Estimated by a model fitted to DFT

Calculations on Cu3Au-type PaIr3 (100) on cubic GaAs (110) with estimated r²SCAN+rVV10 (remark: this method failed a lab check: work of separation) yield a W_sep of 3.43 J/m2.

Calculations on rock-salt InTe (100) on monoclinic Ni3Sn4 (001) with estimated r²SCAN+rVV10 yield a W_sep of 1 J/m2.

Calculations on R3m GeTe(11-20) on Pca21 ZrO2(110) with estimated r²SCAN+rVV10 yield a W_sep of 0.79 J/m2.

Calculations on P42/nmc ZrO2(001) on Fm-3m CaF2(110) with estimated r²SCAN+rVV10 yield a W_sep of 0.99 J/m2.